Machine-learned estimates follow: all values approximate what the named method would give, and none is a calculation or measurement. Some random noise has been added.

Using ML-r2SCAN, we find that the segregation energy per atom (most stable interface position minus a position inside the semiconductor) for a single Hf interstitial at the interface of Si(001) with an overlayer of Co (remark: an idealized interface) is -3.27 eV.
For a pair of adjacent defects in zinc-blende InP comprising one N atom in place of a host P atom and Te at a site normally held by P (remark: all defects neutral), the pairwise binding energy expected from ML-HSE06 is 0.73 eV.
This section concerns the Au_Hf substitutional defect in the first coordination shell of the Nb interstitial in polar orthorhombic HfO2, whose pairing energy (isolated neutral defects minus neutral pair, positive if bound) in ML-HSE06 is 7.1 eV.
Applied to Mn occupying one Sn site and C occupying one O site on neighbouring sites in litharge-type SnO, ML-HSE06 gives the neutral-state binding energy as 2.2 eV.
We consider the Sb(0001)/Fe2P-type Pd2Si(11-21) boundary decorated with F at 1.43 monolayer coverage (remark: this method has passed no lab check, and failed one on pairs that react), for which the ML-r2SCAN+rVV10 work of separation (relaxed, with the impurity staying on whichever surface gives the lower energy) is about 0.5 J/m2.
Property: relaxed film-substrate work of separation; system: Ni(001) on ZrO2(101) (tetragonal zirconia structure) with F at a dose of 4.4e14 cm^-2 where the two meet (remark: not checked against measurements); ML-r2SCAN value: 1.1 J/m².
With exchange and correlation described by ML-HSE06, the neutral-pair binding energy (positive when the pair is more stable than its separate neutral parts) for Ga substituting for Si and interstitial W in adjacent positions in the Si lattice is 1.57 eV.
For the association energy (energy released on pairing, with all species neutral) for one Bi atom in place of a host Al atom with an empty Al lattice site as its nearest neighbour in zinc-blende AlAs, the ML-HSE06 value is 2.7 eV.
Note that the ML-HSE06 neutral-state binding energy for an adsorbed Hf atom directly beside a single Cr adatom in monolayer WS2 is 2.9 eV.
ML-HSE06 predicts the complex binding energy (sum of the two neutral formation energies minus that of the neutral pair) for the 1NN complex of Ca on the Mo sublattice with the W adatom in monolayer MoS2 to be 1.88 eV.
With the ML-HSE06 functional, the defect binding energy (pair and separate parts all uncharged, positive means bound) for a single Si atom replacing W directly beside N occupying one S site in bulk 2H-WS2 works out to about 0.6 eV.
